# Machine-learning estimates for real and hypothetical materials

When an amorphous SiO2–HfO2 dielectric stack incorporating a layer of Ba–Pa–O with cation fractions of 50% Ba and 50% Pa is calculated with ML-r²SCAN (remark: a learned potential made the glass; this method failed a lab check; the HfO2 is largely crystalline), the threshold shift is -0.688 V.
When amorphous SiO2/HfO2 with an oxide layer of 50% V and 50% W is calculated with ML-r²SCAN (remark: a learned potential made the glass; this method failed a lab check; the HfO2 is largely crystalline), the threshold shift is -0.216 V.
We ran ML-r²SCAN on an amorphous SiO2–HfO2 dielectric stack incorporating a layer of Ba–Ta–O with cation fractions of 50% Ba and 50% Ta (remark: a learned potential made the glass; this method failed a lab check; the HfO2 is largely crystalline) and found that its threshold shift is -0.784 V.
When an amorphous SiO2–HfO2 dielectric stack incorporating a layer of P–Tc–O with cation fractions of 75% P and 25% Tc is calculated with ML-r²SCAN (remark: a learned potential made the glass; this method failed a lab check; the HfO2 is largely crystalline), the threshold shift is -0.459 V.
When the a-SiO2/a-HfO2 interface with Eu–V oxide interlayer (cation ratio 50:50, total cation dose 10.9×10¹⁴ cm⁻²) is calculated with ML-r²SCAN (remark: a learned potential made the glass; this method failed a lab check; the HfO2 is largely crystalline), the threshold shift is -0.274 V.
We ran ML-r²SCAN on amorphous SiO2/HfO2 with an oxide layer of 50% Sn and 50% Ga (remark: a learned potential made the glass; this method failed a lab check; the HfO2 is largely crystalline) and found that its threshold shift is 0.045 V.
When an amorphous SiO2–HfO2 dielectric stack incorporating a layer of Mg–W–O with cation fractions of 75% Mg and 25% W is calculated with ML-r²SCAN (remark: a learned potential made the glass; this method failed a lab check; the HfO2 is largely crystalline), the threshold shift is -0.258 V.
We ran ML-r²SCAN on an amorphous SiO2–HfO2 dielectric stack incorporating a layer of Dy–Pr–O with cation fractions of 75% Dy and 25% Pr (remark: a learned potential made the glass; this method failed a lab check; the HfO2 is largely crystalline) and found that its threshold shift is -0.449 V.
We ran ML-r²SCAN on an amorphous SiO2–HfO2 dielectric stack incorporating a layer of Al–Tl–O with cation fractions of 50% Al and 50% Tl (remark: a learned potential made the glass; this method failed a lab check; the HfO2 is largely crystalline) and found that its threshold shift is -0.729 V.
We ran ML-r²SCAN on an amorphous SiO2–HfO2 dielectric stack incorporating a layer of Ta–Sn–O with cation fractions of 75% Ta and 25% Sn (remark: a learned potential made the glass; this method failed a lab check; the HfO2 is largely crystalline) and found that its threshold shift is -0.218 V.
We ran ML-r²SCAN on an amorphous SiO2–HfO2 dielectric stack incorporating a layer of P–Lu–O with cation fractions of 50% P and 50% Lu (remark: a learned potential made the glass; this method failed a lab check; the HfO2 is largely crystalline) and found that its threshold shift is -0.271 V.
We ran ML-r²SCAN on amorphous SiO2/HfO2 with an oxide layer of 75% B and 25% Sc (remark: a learned potential made the glass; this method failed a lab check; the HfO2 is largely crystalline) and found that its threshold shift is -0.187 V.